Predictions of a model fitted to DFT for materials that may not exist (not simulated directly)

[ML-r2SCAN meta-GGA] HfPdSn (F-43m), at 300 K: isotopically pure lattice thermal conductivity = 16.0 W/mK